Compound  Space group  Theory  Square of the largest thickness-shear coupling factor k [%]
Mg2(SeO4)(PuO3)  P21  ML-r2SCAN  5.0
Si2OP2  #36  ML-r2SCAN  1.7
Ti11VO24  #1  ML-r²SCAN+U and HSE06  1.2
AuZnP  #198  ML-r2SCAN  0.7